Estimates for ideal, clean interfaces

| crystal | theory | remark | interfacial work of separation [J/m²] |
|---|---|---|---|
| tetragonal MnO2(100) deposited on tetragonal Ba3TiS5(001) | ML-predicted r²SCAN+rVV10 | - | 1.2 |
| Be(0001) on SiO2(100) (rutile structure) | ML-predicted r²SCAN+rVV10 | this method failed a lab check: a work of adhesion's change between two substrates | 0.2 |
| cubic CoGa(111) deposited on trigonal Sc2C(0001) | ML-predicted r²SCAN+rVV10 | - | 3.6 |
| cubic HfC(100) deposited on cubic SrMg(111) | ML-predicted r²SCAN+rVV10 | - | 1.6 |
| Imm2 Cu2SnTe3(010) on Fm-3m CaO(100) | ML-predicted r²SCAN+rVV10 | this method failed a lab check: work of separation | 0.4 |
| tetragonal ZnSnP2(101) deposited on tetragonal Sr2ZnN2(110) | ML-predicted r²SCAN+rVV10 | - | 1.2 |
| P-62m Pt2Ge(10-10) on I41/amd Zr9S2(001) | ML-predicted r²SCAN+rVV10 | - | 5 |
| cubic FeCo(110) deposited on cubic HoRh(111) | ML-predicted r²SCAN+rVV10 | - | 3.4 |